| Crystal | Space group | Functional | Formation energy [eV/atom] |
|---|---|---|---|
| BaMnF6 | R-3m | ML-r2SCAN+U | -3.32 |
| ordered Zr$_{0.5}$Ti$_{0.5}$Pd$_{3}$ | P4/mmm | ML-HSE06 | -0.78 |